compound & symmetry & system & method & remark & result \\
\hline
monoclinic RbKNi(CN)4 & C2/c & - & ML-r²SCAN & - & ionic permittivity 2.33 \\
amorphous Nb34Fe56Ta10 & - & - & ML-r²SCAN & a learned potential made the glass & average coordination number 12.6 \\
monoclinic Ag2PF6 & C2/c & - & ML-r²SCAN & - & C33 51 GPa \\
P4/mmm TiAlN2(001) [rock salt (100)] on P63/m Si3N4(0001) & - & - & ML-r2SCAN+rVV10 with HSE06 band edges & this method failed a lab check & hole Schottky barrier 2.50 eV \\
Sc3Cu3Ni2Au & P-62m & - & ML-r²SCAN & - & density of states at the Fermi energy including spin-orbit interaction 0.624 per eV per atom \\
tetragonal Y6NiS5 & P42/mmc & - & ML-r²SCAN & - & R at λ = 650 nm 44.6 % \\
triclinic Ba2Ga3Cu4S4OF5 & P-1 & - & ML-r2SCAN shifted to the HSE06 gap & - & limiting efficiency of a 0.5-micrometre-thick solar cell based on the direct absorption spectrum 12.0 % \\
Fm-3m Cs2TeCl6(100) on P63mc AlN(10-10) & - & - & ML-r2SCAN+rVV10 & - & interface dipole Δ -2.04 eV \\
rhombohedral HgAs2Se6 & R-3 & - & ML-r²SCAN & - & phonon cutoff frequency 268 cm-1 \\
amorphous Ga43Si38Zr19 oxide & - & - & ML-r2SCAN+rVV10 & a learned potential made the glass & average distance between bonded atoms 1.856 Å \\
tetragonal HfGe7Se16 & P-4 & - & ML-r2SCAN+rVV10 shifted to the HSE06 gap & - & direct-transition absorption coefficient α(589 nm) 0.1 per μm \\
triclinic Na6Sb3As3Se4N8 & P-1 & - & ML-r2SCAN + spin-orbit coupling & - & conduction band spin-splitting energy 0.0 meV \\
tetragonal MgRh3 & I4/mmm & - & ML-r²SCAN & - & ε2 at 1 eV excluding the intraband (Drude) term 68 \\
tetragonal HfGa2 & I4/mmm & - & ML-r²SCAN & - & ε2 at 2 eV excluding the intraband (Drude) term 24.3 \\
tetragonal Mg2OS & I-42d & - & ML-r²SCAN & - & largest effective e31 of a substrate-clamped film 0.60 C/m² \\
cubic CaO(100) with a trigonal TiSe2(0001) overlayer & - & - & ML-r2SCAN+rVV10 & - & d_min (film–substrate) 3.17 Å \\
NiRh4Ge2 & R-3m & - & ML-r²SCAN & - & logarithmic derivative of the magnetic moment with respect to volume 1.29 \\
orthorhombic Ca2Pt7Sn & Aea2 & - & ML-r²SCAN & - & spectral extent of optical hyperbolicity 0.000 eV \\
tetragonal Cu2WAl & P4/mmm & - & ML-r²SCAN & - & ε2 at 1 eV excluding the intraband (Drude) term 23.0 \\
rhombohedral Ba3Y(AsO4)3 & R3c & - & ML-HSE & - & mass density 4.98 g/cm3 \\
tetragonal Mn12CuCO10 & I4/mmm & - & ML-r²SCAN & - & C44 60.9 GPa \\
orthorhombic KSi2N3 & Pbcn & - & ML-HSE & - & predicted minimum direct energy gap 4.90 eV \\
rhombohedral Co2TaAsO6 & R-3 & T = 300 K & ML-r2SCAN+U & - & upper cut-off frequency enclosing 50% of the integrated spectral thermal conductivity κ(ω) 52.9 cm-1 \\
Mg3Ti8Zn4InCo16 & R-3m & - & ML-r²SCAN & - & ε2 at 1.25 eV excluding the intraband (Drude) term 24.9 \\